Surrogate-model predictions

When Al on Ge's site next to Zr on Ge's site in alpha-quartz GeO2 [P3121] is calculated with surrogate HSE, the binding energy (neutral pair from neutral constituents, positive if bound) is 0.24 eV.

We ran ML-predicted r²SCAN on migration of the Sc_N–V_N pair in zirconium mononitride [Fm-3m] (rock-salt) and found that its migration barrier is 3.67 eV.

When Lu migration by the vacancy mechanism in Ag [Fm-3m] (fcc, on Ag's site, paired with a vacancy of Ag) is calculated with surrogate r²SCAN, the migration barrier is 0.81 eV.

We ran ML-predicted r²SCAN on Ge migration by the interstitial mechanism in ZnSe [F-43m] (zinc-blende, charge +2) and found that its migration barrier is 0.89 eV.